Values estimated by a neural network for real and hypothetical materials (not first-principles results)

amorphous Ti41Si30C29 oxide was studied in ML-r²SCAN (remark: a learned potential made the glass), where its static dielectric constant equals 8.6. glassy Si0.9B0.1O0.743N0.805 was studied in ML-r²SCAN (remark: a learned potential made the glass), where its static dielectric constant equals 6.00. Within ML-r²SCAN, glassy 79.8SiO2-12.4B2O3-7.9GeO2 (mol%) (remark: a learned potential made the glass) is found to have a static dielectric constant of 3.78. amorphous B37H20C30N13 at 1.783 g/cm³ was studied in ML-r²SCAN (remark: a learned potential made the glass), where its static dielectric constant equals 7.17. glassy Hf0.86Zr0.14O0.898N0.735 was studied in ML-r²SCAN (remark: a learned potential made the glass), where its static dielectric constant equals 25.4. glassy 46.8B2O3-38.7ZrO2-14.5P2O5 (mol%) was studied in ML-r²SCAN (remark: a learned potential made the glass), where its static dielectric constant equals 6.81. Within ML-r²SCAN, amorphous B57S43 oxynitride with 14% N (remark: a learned potential made the glass) is found to have a static dielectric constant of 4.92. Within ML-r²SCAN, glassy 86.9Ta2O5-13.1SrO (mol%) (remark: a learned potential made the glass) is found to have a static dielectric constant of 18.9. glassy Al0.83Si0.17O1.212N0.248 was studied in ML-r²SCAN (remark: a learned potential made the glass), where its static dielectric constant equals 8.3. glassy 76.1ZrO2-8.7Ta2O5-15.2TeO2 (mol%) was studied in ML-r²SCAN (remark: a learned potential made the glass), where its static dielectric constant equals 21.8. glassy 29Al2O3-45.2MgO-25.8SiO2 (mol%) was studied in ML-r²SCAN (remark: a learned potential made the glass), where its static dielectric constant equals 7.9. Within ML-r²SCAN, glassy Si0.95B0.05O1.536N0.293 (remark: a learned potential made the glass) is found to have a static dielectric constant of 4.34.